Estimated by a model fitted to DFT

Q: What does ML-predicted DFT-HSE06 give for Ge on Ga's site next to interstitial Be in wurtzite GaN (P63mc)?
A: The binding energy (positive if they attract) (Fermi level at the valence band's top) is -1.04 eV.

Task: estimate the ML-estimated DFT-HSE06 result for N on Si's site next to interstitial K in diamond cubic Si (Fd-3m).
Answer: binding energy (positive if they attract) (Fermi level at mid-gap) 0.86 eV

Task: estimate the ML-predicted DFT-HSE06 result for the Cu_i-Te_O complex in monoclinic hafnium oxide (P2_1/c, No. 14).
Answer: binding energy (positive if they attract) (Te_O(+4) + Cu_i(+2) → Te_O–Cu_i(+6)) -1.25 eV

Q: What does surrogate DFT-HSE06 give for As on O's site next to interstitial N in monoclinic ZrO2 (P21/c)?
A: The binding energy (positive if they attract) (between neutral defects) is 1.74 eV.

Q: What does ML-DFT-HSE06 give for the Pd_Si-Al_Si complex in 4H-silicon carbide (P6_3mc, No. 186)?
A: The binding energy (positive if they attract) (Fermi level at mid-gap) is -0.37 eV.

Q: What does ML-DFT-HSE06 give for the Vac_Si-N_O complex in α-quartz silica?
A: The binding energy (positive if they attract) (N_O(-1) + v_Si(-2) → N_O–v_Si(-3)) is 1.03 eV.

Q: What does surrogate DFT-HSE06 give for the Ti_Si-Ge_Si complex in sinoite (disilicon dinitride oxide)?
A: The binding energy (positive if they attract) (Fermi level at the valence band's top) is 0.09 eV.

Task: estimate the surrogate DFT-HSE06 result for C on F's site next to Zn on Ca's site in CaF2 (Fm-3m).
Answer: binding energy (positive if they attract) (C_F(-2) + Zn_Ca(-2) → C_F–Zn_Ca(-4)) -0.4 eV

Q: What does ML-predicted DFT-HSE06 give for the Ni_Zn-C_O complex in wurtzite zinc oxide (P6_3mc, No. 186)?
A: The binding energy (positive if they attract) (C_O(-1) + Ni_Zn(0) → C_O–Ni_Zn(-1)) is 0.49 eV.

Task: estimate the estimated DFT-HSE06 result for the P_Hf-Be_Zr complex in monoclinic ordered Hf0.5Zr0.5O2 (Pc, No. 7) (ordered alloy).
Answer: binding energy (positive if they attract) (between neutral defects) 4.08 eV

Q: What does estimated DFT-HSE06 give for Hf on Ge's site next to Ti on Ge's site in alpha-quartz GeO2 (P3121)?
A: The binding energy (positive if they attract) (Fermi level at mid-gap) is 0.05 eV.

Q: What does ML-predicted DFT-HSE06 give for the Si_Ga-Na_Ga complex in β-gallium oxide (C2/m, No. 12)?
A: The binding energy (positive if they attract) (Na_Ga(0) + Si_Ga(+1) → Na_Ga–Si_Ga(+1)) is 0.48 eV.

Q: What does estimated DFT-HSE06 give for C on O's site next to Fe on Al's site in alpha-Al2O3 (R-3c)?
A: The binding energy (positive if they attract) (C_O(+4) + Fe_Al(+1) → C_O–Fe_Al(+5)) is 1.41 eV.

Task: estimate the ML-predicted DFT-HSE06 result for Si on Ge's site next to Te on Ge's site in diamond-cubic Ge (Fd-3m).
Answer: binding energy (positive if they attract) (between neutral defects) -0.08 eV

Task: estimate the ML-predicted DFT-HSE06 result for the Y_Zn-Hf_In complex in monoclinic IGZO (InGaZnO4) (P2/m, No. 10) (ordered alloy).
Answer: binding energy (positive if they attract) (between neutral defects) -0.09 eV